compound; symmetry; method; maximum polar LO phonon wavenumber [cm⁻¹]
AgMg2ScSe4; #121; ML-r2SCAN+rVV10 and r2SCAN; 345